{"compound": "amorphous (ZrO2)0.6(La2O3)0.25(GeO2)0.15", "method": "ML-r2SCAN+rVV10", "remark": "a learned potential made the glass", "Young's modulus [GPa]": 103}